Machine-learning estimates, not calculations

ML-estimated HSE06 gives Ag occupying one Cd site and Na at a site normally held by Cd on neighbouring sites in zinc-blende CdTe a stabilization energy of the pair in Ag_Cd(0) + Na_Cd(-1) → Ag_Cd–Na_Cd(-1) of 0.07 eV. ML-estimated HSE06 gives an Al_Ge substitution paired with a Mg atom occupying a Ge site in α-Ge a binding energy (positive if they attract) (Al_Ge(-1) + Mg_Ge(-2) + 3 h⁺ → Al_Ge–Mg_Ge(0)) of -0.14 eV. estimated HSE06 predicts that substitutional Ca on the Si sublattice paired with a Cu atom at an interstitial site in orthorhombic Si2N2O has a binding energy of the -1 complex of 2.29 eV. ML-HSE06 predicts that Al on Ge's site next to Mo on Ge's site in rutile GeO2 has a binding energy (positive if they attract) (between neutral defects) of 3.28 eV. ML-estimated HSE06 predicts that the N_O-V_O pair in monoclinic HfO2 has a pair binding energy (N_O(-1) + v_O(-1) → N_O–v_O(-2)) of -0.17 eV. ML-HSE06 predicts that a complex of one Ga atom in place of a host O atom and the Na-on-Al substitution at nearest-neighbour separation in α-Al2O3 has a binding energy (Fermi level at the valence band's top) of 3.33 eV. surrogate HSE06 gives the Hf_Zn substitutional defect and a single In atom replacing Zn side by side in wurtzite ZnO an energy gain upon Hf_Zn(+2) + In_Zn(+1) → Hf_Zn–In_Zn(+3) of -0.87 eV. ML-predicted HSE06 gives N on O's site next to interstitial Be in bixbyite In2O3 (Ia-3) a binding energy at E_F = the host's own trapped hole's level of -2.47 eV. ML-HSE06 gives the Na_i defect as a nearest neighbour of a single Si interstitial in silicon a binding energy (positive if they attract) (Na_i(+1) + Si_i(-1) + e⁻ → Na_i–Si_i(-1)) of 1.23 eV. surrogate HSE06 gives the nearest-neighbour configuration of the Pt-on-C substitution and one Au atom in place of a host C atom in 4H-SiC a binding energy for all-neutral constituents of 1.64 eV. ML-estimated HSE06 predicts that the Hf-on-Si substitution with substitutional B on the Si site as its nearest neighbour in α-quartz SiO2 has a stabilization energy of the pair in B_Si(-1) + Hf_Si(0) → B_Si–Hf_Si(-1) of 0.31 eV. ML-estimated HSE06 gives a complex of Re replacing a La atom and a H atom at an interstitial site in rhombohedral LaAlO3 a pair binding energy for a Fermi level at mid-gap of 0.5 eV. surrogate HSE06 gives Li on the B sublattice next to H at an interstitial site in h-BN (P63/mmc) a fixed-charge binding energy for Li_B(-2) + H_i(+1) → Li_B–H_i(-1) of 4.76 eV. ML-HSE06 predicts that a complex of a Mg atom occupying a Sn site and Si in place of one Sn atom in rutile SnO2 (P42/mnm) has an energy gain upon Mg_Sn(+1) + Si_Sn(+1) → Mg_Sn–Si_Sn(+2) of 0.77 eV. ML-HSE06 predicts that As occupying one Si site and a single Ru atom replacing Si side by side in SiGe, ordered as zinc blende (the real alloy is random) has an equilibrium binding energy at the conduction band's bottom of 0.4 eV. estimated HSE06 predicts that the Ga_S-N_i complex in 2H-WS2 (P63/mmc) has a binding energy (positive if they attract) (Ga_S(-1) + N_i(0) → Ga_S–N_i(-1)) of 1.16 eV.